Surrogate-model predictions

With ML-estimated r2SCAN, we obtain for Y-site Hf with an adjacent Y vacancy, q = -2 in bixbyite Y2O3 a migration barrier of 3.15 eV.
With estimated HSE06, we obtain for F at a site normally held by As immediately neighbouring Ta at a site normally held by Ga in zinc-blende GaAs a complex binding energy, F_As(0) + Ta_Ga(0) → F_As–Ta_Ga(0) of 1.36 eV.
Calculations on a complex of substitutional P on the Si sublattice and interstitial Si in quartz (SiO2) (P3221) with estimated HSE06 yield a binding energy (positive if they attract) (P_Si(+1) + Si_i(+2) → P_Si–Si_i(+3)) of -1.85 eV.
Calculations on one Na atom in an interstitial position next to a single K interstitial in 4H-SiC (P63mc) with ML-estimated HSE06 yield a complex binding energy for total charge +2 of -0.25 eV.
Calculations on the +4 state of diffusing Hf interstitials in C (Fd-3m) (diamond-cubic) with ML-r2SCAN yield a migration barrier of 2.61 eV.
Calculations on P on Zr's site next to Y on Hf's site in Hf0.5Zr0.5O2 in hafnia's polar orthorhombic form, with Hf and Zr in alternate (001) planes with ML-HSE06 yield a binding energy of the 0 complex of 0.5 eV.
With surrogate HSE06, we obtain for Al substituting for Mg paired with Be substituting for Mg in MgO (Fm-3m) a binding energy (positive if they attract) (Fermi level at mid-gap) of 0.16 eV.
Calculations on N_F bound to a nearest-neighbour F vacancy [+1] in CaF2 (fluorite-type) with surrogate r2SCAN yield an activation energy for migration of 1.24 eV.
With estimated HSE06, we obtain for N(i) in the -3 charge state in garnet Y3Al5O12 a migration enthalpy of 1.48 eV.
Calculations on the nearest-neighbour configuration of the Cu_i defect and Li on the Ga sublattice in wurtzite GaN (P63mc) with estimated HSE06 yield an energy released by the reaction Li_Ga(-2) + Cu_i(+1) → Li_Ga–Cu_i(-1) of 2.32 eV.
With surrogate HSE06, we obtain for a complex of a chlorine atom at an interstitial site and interstitial nitrogen in α-Al2O3 a binding energy for Cl_i(0) + N_i(0) → Cl_i–N_i(0) of 1.53 eV.
With ML-HSE06, we obtain for a complex of Ca replacing a Hf atom and Cd replacing a Hf atom in m-HfO2 (remark: shallow levels aren't counted) a 0/-1 ionization level above the VBM of 0.93 eV.